Estimated by a model fitted to DFT

Li on Zr's site next to Zn on Zr's site in zircon, ZrSiO4 was studied in surrogate HSE06, where its energy gain upon Li_Zr(+1) + Zn_Zr(0) → Li_Zr–Zn_Zr(+1) equals 0.86 eV.